According to ML-r2SCAN+rVV10 with HSE06 band edges, the Pb_Bi defect in trimagnesium dibismuthide in P4_2/nmc, No. 137 (at the defect's most favorable μ limit) (remark: further charges may be stable) has a formation energy with the Fermi level at midgap of 0.52 eV.
According to ML-r2SCAN with HSE06 band edges, the V_O defect in AlCoEu6O12 in P1, No. 1 (at the defect's most favorable μ limit) (remark: further charges may be stable) has a formation energy with the Fermi level at midgap of 0.15 eV.
According to ML-r2SCAN with HSE06 band edges, the V_O defect in potassium metagermanate in Cmc2_1, No. 36 (at the defect's most favorable μ limit) (remark: further charges may be stable) has a formation energy with the Fermi level at midgap of 0.28 eV.
According to an ML model of the study of a defect (r2SCAN+rVV10, against HSE06's band edges, with one trapped carrier's self-interaction removed), the Ga_S defect in AsBaNaS3 in P-3, No. 147 (remark: further charges may be stable) has a ΔE_f of the defect at midgap under optimal growth conditions for its formation of 3.36 eV.